Values estimated by a neural network (not simulated directly):

Formula & Space group & System & Theory & Remark & Result \\
\hline
Al1 Cu1 Po2 (110) & I-42d, #122 & from the bulk band edges & ML-DFT-r2SCAN & - & valence band maximum below the vacuum level 4.5 eV \\
Cr2 O8 Sr1 Tl2 & R-3m, #166 & - & ML-DFT-r2SCAN & - & estimated band-gap energy 2.6 eV \\
Cu19 Fe1 La3 Pt3 & P-1, #2 & - & ML-DFT-r2SCAN & - & plasma frequency ωp 2.8 eV \\
junction between Ge and Ge0.46875Si0.53125, pseudomorphic on InP(001) & - & - & ML-HSE06 + SOC & this method failed a lab check & CBO (Si0.53125Ge0.46875 relative to Ge) -0.1 eV \\
amorphous SiO2/HfO2 with an oxide layer of 50% Sn and 50% Ho & - & - & ML-DFT-r2SCAN & a learned potential made the glass; this method failed a lab check; the HfO2 is largely crystalline & ΔVth -0.18 V \\
LiAcNbN3 & C2/c & (100) surface & ML-DFT-r2SCAN & - & valence band maximum below the vacuum level 3.3 eV \\
1L MoTe2 supported on NbS2 & - & - & ML-r2SCAN+rVV10 with HSE06 band edges & this method failed a lab check & n-type Schottky barrier height 1.4 eV \\
O1 Sc1 Sr1 & P2/m, #10 & - & ML-DFT-PBEsol & - & shear modulus 16 GPa \\
Ge0.17Si0.38Te0.42Se0.03 glass & - & - & ML-DFT-r2SCAN & a learned potential made the glass & static dielectric constant 15 \\
Ti3 W1 & R-3m, #166 & - & ML-DFT-r2SCAN & - & ρ(300 K) 86 μΩ-cm \\
Fe2 Mg3 P2 (010) & Cmcm, #63 & - & ML-DFT-r2SCAN & - & surface energy 0.8 J/m2 \\
Y3AgSiS7 & P63 & Ag on S's site, in the growth that favours it most & ML-r2SCAN+rVV10 with HSE06 band edges & further charges may be stable & ΔHf (EF = E_VBM + Eg/2) 2.0 eV \\
Ag2 Ge1 Hg1 S2 Te2 & C2, #5 & H interstitial (H_i) & an ML model of the study of a defect (r2SCAN+rVV10, against HSE06's band edges) & further charges may be stable & E_form (mid-gap Fermi level, growth conditions favoring the defect) 1.0 eV \\
1L MoSe2 supported on NiSi2(111) & - & - & ML-r2SCAN+rVV10 & - & energy per unit area to separate the interface into unrelaxed slabs 0.4 J/m2 \\
TaTi4Mn4Co4Mo3 & P4/nmm & - & ML-DFT-r2SCAN & - & formation energy from the elements -0.2 eV per atom \\
film of rhombohedral CdCN2(11-20) on cubic Si(110), fit 2 & - & - & ML-r2SCAN+rVV10 with HSE06 band edges & - & VBO (CdCN2 relative to Si) -1.6 eV \\
Al3 Cu1 O6 (001) & P-1, #2 & - & ML-DFT-r2SCAN & - & surface energy 1.1 J/m2 \\
Rb3PtO2 & I4/mmm & - & ML-r2SCAN+rVV10 & - & CBM effective mass 12 m₀ \\
niobium(V) oxide & Pbam, #55 & - & ML-DFT-PBEsol & - & estimated band-gap energy 2.0 eV \\
O1 Se26 Sr27 (110) & F-43m, #216 & - & ML-DFT-r2SCAN & - & valence band maximum below the vacuum level 4.5 eV \\
ordered Mg0.5Zn0.5Te & I-42d, #122 & - & ML-DFT-r2SCAN & - & κL (avg., isotopically pure, 300 K, r2SCAN-BTE) 12 W m-1 K-1 \\
Li5Al5Zn5S9O6 & I4/mmm & - & ML-r2SCAN and r2SCAN+rVV10 & - & ε∞ 4.1 \\
AlIn3Ag12Te12 & P63mc & - & ML-r2SCAN+rVV10 & - & estimated band-gap energy 0.5 eV \\
Al1 Co1 Pt1 & Cmcm, #63 & - & ML-DFT-r2SCAN & - & estimated band-gap energy 0.0 eV \\
sodium thallide & P63/mmc, #194 & - & ML-PBEsol + SOC & - & ρ(300 K) 49 μΩ-cm \\
K3 Pt4 Sb4 (101) & Immm, #71 & - & ML-r2SCAN+rVV10 & - & electron work function 2.8 eV \\
Fr1 Pd2 Te3 Ti1 & P-3m1, #164 & - & ML-DFT-r2SCAN & - & ρ(300 K) 121 μΩ-cm \\
Y8Tm2Mg6S21 & Cm & - & ML-DFT-r2SCAN & - & CBM effective mass 0.8 m₀ \\
4H-SiC covered by amorphous Ta0.9Hf0.1O2.45 & - & - & ML-r2SCAN with hybrid band edges & a learned potential made the glass; this method failed a lab check & conduction band offset (barrier for electrons) 0.4 eV \\
gallium orthoarsenate & P21/c, #14 & - & ML-DFT-r2SCAN & - & ε∞ 3.8 \\
B8 Ba4 Mn1 O24 Ti3 & R-3c, #167 & - & ML-DFT-HSE06 & - & estimated band-gap energy 3.4 eV \\
molybdenum & - & Nb at infinite dilution & ML-DFT-r2SCAN & - & solution energy relative to the elemental solute -0.5 eV \\